Machine-learning estimates, not calculations

monoclinic hafnium(IV) oxide (P2_1/c), Al replacing Hf adjacent to B replacing Hf | estimated HSE06 (remark: shallow levels aren't counted) | (2+/+) level relative to the valence band maximum: 0.54 eV
monoclinic zirconium(IV) oxide (P2_1/c), vacant Zr site adjacent to Li in an interstitial position | estimated HSE06 | association energy (Va_Zr (q = 0) + Li_i (q = +1) -> (Va_Zr-Li_i) (q = +1), positive = bound): 1.72 eV